Surrogate-model predictions

Si (Fd-3m), Re migration by the interstitial mechanism, diamond-cubic, charge +1 | ML-r2SCAN | energy barrier for diffusion (excluding formation): 1.53 eV
bulk 2H-WSe2, interstitial Mo atom in charge state +2 | ML-r2SCAN | rate-limiting migration barrier: 1.3 eV
C, Cl_C-V_C pair in charge state +1, diamond-cubic | ML-r2SCAN | long-range migration barrier: 6.48 eV
zinc-blende ZnTe, diffusing Mn interstitials in the +2 charge state | ML-predicted r2SCAN | energy barrier for diffusion (excluding formation): 0.68 eV